Task: estimate the ML-r2SCAN result for S in the Pt matrix (T = 900 K).
Answer: grain boundary segregation free energy -1.14 eV

Task: estimate the ML-r2SCAN result for Rh in Cu at 500 K.
Answer: grain boundary segregation free energy -0.13 eV

Task: estimate the ML-r2SCAN result for Ni in the Ta matrix (T = 500 K).
Answer: grain boundary segregation free energy -1.30 eV

Task: estimate the ML-r2SCAN result for Ge in Pd at 550 K.
Answer: grain boundary segregation free energy -0.61 eV